Estimates for ideal, clean interfaces

* PaIr₃(100) (Pm3̄m)/VB₂(101̄2) (P6/mmm) stack: estimated r²SCAN+rVV10 work of separation 5.49 J/m2
* TiSi₂(010) (Cmcm)/Mo₃Al₂C(100) (P4₁32) stack: estimated r²SCAN+rVV10 work of separation 4.28 J/m2
* InTe(100) (Fm3̄m)/IrGe₄(101̄1) (P3₁21) stack: estimated r²SCAN+rVV10 work of separation 0.93 J/m2
* HgIn(101̄4) (R3̄m)/Ca₂AsI(0001) (R3̄m) stack: estimated r²SCAN+rVV10 (remark: this method failed a lab check: work of separation) work of separation 0.53 J/m2
* R-3m NaLuS2(10-14) on Fd-3m Si(110): estimated r²SCAN+rVV10 work of separation 0.81 J/m2
* P4/mmm MnPd(110) on P21/m NbSe3(10-1): estimated r²SCAN+rVV10 work of separation 1.3 J/m2
* P42/mnm CrO2(110) on Cmcm TaB(010): estimated r²SCAN+rVV10 work of separation 3.82 J/m2
* W(111) (Im3̄m)/ZnS(111)B (F4̄3m) stack: estimated r²SCAN+rVV10 (remark: this method failed a lab check: work of separation) work of separation 2.24 J/m2
* I4/m Zr5Te4(100) on Fm-3m Co2MnGe(111): estimated r²SCAN+rVV10 work of separation 2.32 J/m2
* LiTl(111) (Pm3̄m)/TiTc(110) (Pm3̄m) stack: estimated r²SCAN+rVV10 work of separation 2.1 J/m2
* Ru₂Si(001) (Pnma)/Ba₃Nb₂O₈(0001) (R3̄m) stack: estimated r²SCAN+rVV10 (remark: this method failed a lab check: work of separation) work of separation 0.74 J/m2
* ScNi₂(110) (Fd3̄m)/HfRu(110) (Pm3̄m) stack: estimated r²SCAN+rVV10 work of separation 4.09 J/m2
* Sc₂S₃(001) (Fddd)/CaCN₂(011̄2) (R3̄m) stack: estimated r²SCAN+rVV10 work of separation 1.16 J/m2
* TiAl-terminated Ti₃AlC(001)–Pd(111) interface: estimated r²SCAN+rVV10 (remark: this method has passed no lab check, and failed one on pairs that react) work of separation 4.46 J/m2
* TaSe₃(001) (P2₁/m)/Ru(0001) (P6₃/mmc) stack: estimated r²SCAN+rVV10 work of separation 2.04 J/m2
* Al(111) on ReO3(110) (rhenium trioxide structure): estimated r²SCAN+rVV10 (remark: this method has passed no lab check, and failed one on pairs that react) work of separation 2.06 J/m2
* NbSi₂(101̄1) (P6₂22)/ScSi(001) (Cmcm) stack: estimated r²SCAN+rVV10 work of separation 2.27 J/m2
* VN(100) (Fm3̄m)/NiSb₂(101) (Pnnm) stack: estimated r²SCAN+rVV10 work of separation 1.16 J/m2
* P63/mmc Ru(0001) on R-3m CuInO2(11-20): estimated r²SCAN+rVV10 (remark: this method failed a lab check: work of separation) work of separation 1.86 J/m2
* Nb₂GaC(0001) (P6₃/mmc)/RbDyO₂(0001) (R3̄m) stack: estimated r²SCAN+rVV10 (remark: this method failed a lab check: work of separation) work of separation 0.54 J/m2
* P63/mmc Ho(0001) on Fm-3m HfO2(111): estimated r²SCAN+rVV10 (remark: this method failed a lab check: work of separation) work of separation 2.14 J/m2
* PdCu₃(111) (Pm3̄m)/ErMg(111) (Pm3̄m) stack: estimated r²SCAN+rVV10 work of separation 3.13 J/m2
* Ta₅Si₃(110) (I4/mcm)/Ta(110) (Im3̄m) stack: estimated r²SCAN+rVV10 work of separation 4.59 J/m2
* Nb₃Si₂(110) (P4/mbm)/Pd(111) (Fm3̄m) stack: estimated r²SCAN+rVV10 work of separation 5.03 J/m2
* Ce(001) on LiCl(001) (rock salt structure): estimated r²SCAN+rVV10 (remark: this method failed a lab check: a work of adhesion's change between two substrates) work of separation 0.38 J/m2
* W(110) (Im3̄m)/NiAl(110) (Pm3̄m) stack: estimated r²SCAN+rVV10 work of separation 4.57 J/m2
* P63/mmc Be(10-11) on I4/mcm Mo2B(211): estimated r²SCAN+rVV10 work of separation 4.42 J/m2
* GeO₂(101̄0) (P3₁21)/BaMgF₄(010) (Cmc2₁) stack: estimated r²SCAN+rVV10 work of separation 0.83 J/m2
* TaSi₂(101̄0) (P6₄22)/LiPb(101̄1) (R3̄m) stack: estimated r²SCAN+rVV10 work of separation 1.87 J/m2
* Pm-3m YMg(100) on P6/mmm LaCu2(10-11): estimated r²SCAN+rVV10 work of separation 1.99 J/m2
* BiVO₄(010) (Pbcn)/ZrO₂(100) (P4₂/nmc) stack: estimated r²SCAN+rVV10 work of separation 1.19 J/m2
* Ni₂Si(100)–W(110) interface: estimated r²SCAN+rVV10 (remark: this method has passed no lab check, and failed one on pairs that react) work of separation 4.39 J/m2